None of the values below was calculated or measured; each is a machine-learned estimate of what the named method would yield. Some random noise has been added.

The surrogate HSE06 pairwise binding energy for a single Al interstitial and the Ge_B substitutional defect in adjacent positions in the cubic BN lattice (remark: all defects neutral) is 0.3 eV.
Entry for a pair of adjacent defects in BAs (F-43m) comprising Re occupying one B site and an empty B lattice site: surrogate HSE06 defect-pair binding energy (all species neutral, positive for attraction) = 1.6 eV.
For the association energy (energy released on pairing, with all species neutral) for a complex of a single S interstitial and one Cr atom in place of a host Ge atom at nearest-neighbour separation in germanium, the surrogate HSE06 value is 1.19 eV.
In the surrogate r2SCAN description of an interface between LaGe and Ge(001) containing N substituting for Ge (remark: an idealized interface), the interface segregation energy (lowest-energy interface site minus semiconductor bulk site) is -2.6 eV.
Q: What is the surrogate HSE06 neutral-pair binding energy for a single Mg atom replacing Zn as a nearest neighbour of a single Sb atom replacing S in zinc-blende ZnS? A: 0.24 eV.
The short answer is that the surrogate r2SCAN separation energy per unit area (after relaxation, impurity kept on the side that minimizes the energy) for a film of Pd(001) on B-ended Mo2B(001) (CuAl2 structure) with Cl at an areal density of 3.3 nm^-2 at the interface (remark: not checked against measurements) is about 1.5 J/m².
Surrogate r2SCAN segregation energy per atom (most stable interface position minus a position inside the semiconductor) for a substitutional As atom at the plane of contact between Au (fcc) and Si(001) (remark: an idealized interface): -0.6 eV.
This section concerns a complex of Pt at an interstitial site and one Sc atom in an interstitial position at nearest-neighbour separation in zinc-blende GaSb (remark: all defects neutral), whose defect-defect binding energy in surrogate HSE06 is 1.2 eV.
As for an empty Ga lattice site directly beside the Pt_i defect in GaAs, the neutral-state binding energy with surrogate HSE06 comes out at 4.2 eV.
Within surrogate r2SCAN, the impurity-modified work of separation for Tl(0001) on TaSi2(10-11) (C40 structure) with B at 0.86 monolayer coverage where the two meet (remark: not checked against measurements) comes to 0.9 J/m².
Within surrogate r2SCAN+rVV10, the relaxed work of adhesion for the V(110)/LiTaO3(10-10) (lithium niobate structure) interface after the addition of an amount of C equivalent to 0.55 ML (remark: this method failed a lab check: a work of adhesion's change between two substrates) comes to 1.47 J/m².
Surrogate HSE06 cluster binding energy (isolated neutral vacancy and dopants minus the neutral cluster) for the vacancy-centred B2C2V cluster in germanium: 0.5 eV.
The predicted segregation energy (best interface site versus semiconductor bulk, negative values favour pile-up) for one Sn atom in place of a host Si atom located at the Si(001)/Os boundary (remark: an idealized interface), using surrogate r2SCAN, is -1.07 eV.
Entry for the Ta(110)/Ti5Si3(10-10) (Mn5Si3 structure) boundary decorated with O at a coverage of 0.70 ML (remark: this method has passed no lab check, and failed one on pairs that react): surrogate r2SCAN+rVV10 relaxed work of adhesion = 2.8 J/m2.
